Calculated results with some random noise added

Compound, Space group, System, Method, Migration enthalpy (in all three dimensions) [eV]
SiC, F-43m, "Na interstitial [+1], 3C", approximate r2SCAN, 1.85